At the ML-r²SCAN+rVV10 level, Zn3In2Te6 in Cm (at 300 K) shows an isotopically pure lattice thermal conductivity of 3.6 W/(m K).
At the ML-r²SCAN+rVV10 level, BL MnBi2Te4 (remark: this method failed a lab check) shows a work of separation of 0.301 J/m².
At the ML-r2SCAN meta-GGA level, the amorphous SiO2/HfO2 interface modified by a layer of gallium oxide (remark: a learned potential made the glass; this method failed a lab check; the HfO2 is largely crystalline) shows a threshold shift of 0.134 V.
At the ML-G0W0 with spin-orbit coupling level, Hg3BeSe4 in I-42m shows a predicted band gap of 0.67 eV.
According to ML-r2SCAN meta-GGA, the (001) surface of KY6Hf10Se6S20 in C2/m has a work function of 2.62 eV.
At the ML-r²SCAN with HSE06's shift level, amorphous La42Mo34Zn24 oxide (remark: a learned potential made the glass; this method failed a lab check) shows a predicted Tauc gap of 4.09 eV.
At the ML-r2SCAN meta-GGA level, glassy Si0.52B0.25Al0.23OxNy (N/(N+O) = 0.47) (remark: a learned potential made the glass) shows a static dielectric constant of 6.44.
According to ML-r²SCAN+rVV10 with HSE06 band edges, a TiN(001) coating on KBr(001) has an electron barrier of 1.36 eV.
At the ML-r²SCAN+rVV10 with HSE06 band edges level, Cmcm CaSO4(010) on Fd-3m C(110) shows a valence offset (film less substrate) of -1.78 eV.
According to ML-r2SCAN meta-GGA, the interface between crystalline Nb3Ru and a-ZrO2 (remark: a learned potential made the glass; this method failed a lab check) has an effective work function of 3.80 eV.
According to an ML model of the study of adsorption in HSE06 (starting from r²SCAN's structures), the (100) C8H13NO6 surface in P21 has an adsorption energy of OH by HSE06 of 1.77 eV.
At the ML-r2SCAN meta-GGA level, the (11-1) Ni7MnFe10O24 surface in C2/m shows an ionization potential of 5.29 eV.
According to ML-r2SCAN meta-GGA, LiCu2Pd4Au4 in Cmce has a bulk modulus of 149 GPa.
According to ML-HSE06, on the structure from r²SCAN, AlTaO4 in C2/m has an electronic permittivity in HSE06 of 3.49.
At the ML-r²SCAN with hybrid band edges level, InAlAs2 with an a-La0.6Al0.4O1.09N0.27 overlayer (remark: a learned potential made the glass; this method failed a lab check) shows an electron barrier of 1.62 eV.
At the ML-r²SCAN+rVV10 with HSE06 band edges level, P6/mmm YGa2(10-11) on I4/mmm CaO2(001) (remark: this method failed a lab check) shows an electron barrier of 2.43 eV.
At the ML-r2SCAN meta-GGA level, Ba2Bi4Ti5Se18 in P1 shows a hole mass of 1.15 m_e.
At the ML-r²SCAN with HSE06 band edges level, Mg_Cu in As3CuSiSe7 in P63 (remark: further charges may be stable) shows a transition level above valence band (+1/0) of 1.56 eV.
According to ML-r2SCAN meta-GGA, Mg3Zn3Si4P4Se8 in P21/m (temperature: 300) has a mean lattice thermal conductivity with one isotope of each element at 300 K by the Boltzmann equation in r2SCAN of 4.6 W/(m K).
At the ML-BEEF-vdW, on RPBE's structures level, the (001) surface of Ti2AuN in P4/mmm shows an adsorption energy of OH by BEEF-vdW of -0.96 eV.
At the ML-HSE06 with spin-orbit coupling where it matters, over all directions level, SbMnSe2 in I-42d (carriers: electrons) shows a mean electron effective mass of 0.67 electron masses.
At the ML-r2SCAN meta-GGA level, TbTiVN4 in Pna21 shows an electronic permittivity by r2SCAN of 9.2.
At the ML-r²SCAN with HSE06's shift level, glassy Al2O3-SiO2-P2O5 (27.7 mol% Al2O3 and 18.2 mol% P2O5, balance SiO2) (remark: a learned potential made the glass; this method failed a lab check) shows a predicted Tauc gap of 7.00 eV.
According to ML-r²SCAN+rVV10 with HSE06 band edges, Ta_Al in K3AlAs2 in P-1 (in the growth that favours it most) (remark: further charges may be stable) has a formation energy with Fermi level in mid gap of 0.60 eV.